Surrogate-model predictions

According to ML-r2SCAN+rVV10, orthorhombic SrRuO3(100) on top of cubic SrN2O6(110) (remark: this method failed a lab check: work of separation) has a work of separation (WoS) of 1.16 J/m2.
At the ML-r2SCAN+rVV10 level, cubic C(100) on top of cubic MgSe(100) shows a work of separation (WoS) of 1.32 J/m2.